Estimates from a network trained on simulations for real and hypothetical materials.

Calculations on platinum disulfide monolayer on a rhenium(0001) electrode with ML-r2SCAN+rVV10 with HSE06 band edges (remark: this method failed a lab check) yield an electron barrier of 1.20 eV.
Calculations on gallium selenide monolayer on a vanadium ditelluride electrode with ML-r2SCAN+rVV10 with HSE06 band edges (remark: this method failed a lab check) yield an electron barrier of 1.42 eV.
Calculations on germanium monosulfide monolayer on a bismuth(01-12) electrode with ML-r2SCAN+rVV10 with HSE06 band edges (remark: this method failed a lab check) yield an electron barrier of 1.10 eV.
Calculations on monolayer WS2 on Sb(0001) with ML-r2SCAN+rVV10 with HSE06 band edges (remark: this method failed a lab check) yield an electron barrier of 0.40 eV.
With ML-r2SCAN+rVV10 with HSE06 band edges, we obtain for α-In2Se3 monolayer (tetrahedral indium down) on an yttrium(10-10) electrode (remark: this method failed a lab check) an electron barrier of 0.38 eV.
Calculations on WSSe monolayer (Se side down) on a Cu3Au(111) electrode with ML-r2SCAN+rVV10 with HSE06 band edges (remark: this method failed a lab check) yield an electron barrier of 0.91 eV.
With ML-r2SCAN+rVV10 with HSE06 band edges, we obtain for palladium disulfide monolayer on a Ti3C2Cl2 electrode (remark: this method failed a lab check) an electron barrier of 0.64 eV.
Calculations on zirconium disulfide monolayer on a silver(100) electrode with ML-r2SCAN+rVV10 with HSE06 band edges (remark: this method failed a lab check) yield an electron barrier of 0.31 eV.
With ML-r2SCAN+rVV10 with HSE06 band edges, we obtain for platinum ditelluride monolayer on a purple plague (111) electrode (remark: this method failed a lab check) an electron barrier of 0.79 eV.
Calculations on bismuth oxybromide monolayer on a Ti2CCl2 electrode with ML-r2SCAN+rVV10 with HSE06 band edges (remark: this method failed a lab check) yield an electron barrier of -0.09 eV.
Calculations on monolayer α-In2Se3 (tetrahedral In down) on Zn(0001) with ML-r2SCAN+rVV10 with HSE06 band edges (remark: this method failed a lab check) yield an electron barrier of 0.24 eV.
Calculations on palladium disulfide monolayer on a cobalt(0001) electrode with ML-r2SCAN+rVV10 with HSE06 band edges (remark: this method failed a lab check) yield an electron barrier of 0.76 eV.